ML-r2SCAN meta-GGA gives AlAgLa2Se5 [Cmc2_1] an effective mass of holes of 1.04 m_0.
ML-r²SCAN+rVV10 predicts that C12H7BrN2O2S [P-1] has an effective mass of holes of 6.5 m_0.